{"compound": "PbTcS4Cl", "space_group": "Pmn21", "method": "ML-r²SCAN", "predicted minimum direct band gap with spin-orbit coupling [eV]": 1.48}
{"compound": "monoclinic Ag1 Cs1 F6 Sn1", "space_group": "P2", "method": "ML-r²SCAN+SOC", "valence-band spin splitting [meV]": 4.14}